- V2ClO4F (space group P2/c, No. 13): ML-r2SCAN+rVV10 estimated energy gap 1.66 eV
- C7H10Al3ClNO12As3 (space group P-1, No. 2), point defect Vac_As: ML-DD-RSH-CAM (remark: further charges may be stable) charge-state transition level (+/0) referenced to the VBM 3.62 eV